Estimates, from a fitted model

# ML-estimated Young's modulus [GPa]; ML-estimated shear modulus [GPa]; ML-estimated highest optical mode frequency [THz]; ML-estimated volume per atom V₀ [Å³/atom]
Pd9Cu7 = 141, 49.4, 7.0, 13.52
AuCs2 = 9.6, 3.65, 2.5, 51.5
NiB2 = 294, 115, 26, 7.75
Ga2BaIn2O7 = 134, 51, 22, 13.70
Si2Ag = 100, 37.4, 13, 18.11
Pt0.9Rh0.1 = 184, 70, 5.7, 14.89
Cu2Ga0.06Ge0.94Se3 = 56, 21.9, 8.5, 21.7
Mo6Zn4N12Te = 200, 78, 26, 12.62
Hf2Ba5N6 = 79, 30.2, 20, 21.0
I2Al3 = 31.4, 12.4, 11, 29.4
Ti0.7Nb0.3C (Fm-3m, No. 225) = 494, 206, 20, 10.62
GdB0.9Rh3C0.1 = 180, 70, 16, 14.49
Gd2Tl2Ga2Se7 = 44.5, 17.8, 7.4, 27.5
Ta0.4Fe0.6 = 272, 101, 10, 13.54
AlSiRu = 255, 101, 14, 13.61
AlBNaO3 = 91, 35.8, 38, 11.92